# ML estimates

With ML-HSE, we obtain for La₄Cs₂Te₅ (P-3m1, #164) a predicted band gap of 0.0 eV.

With ML-HSE, we obtain for KNa₂PuH₄C₁₀I₈ (Cm, #8) a predicted band gap of 1.7 eV.

With ML-HSE, we obtain for CoLiS₄ (P2₁/c, #14) a predicted band gap of 1.2 eV.

Calculations on Al₃AsP₂ (Cc, #9) with ML-HSE yield a predicted band gap of 2.2 eV.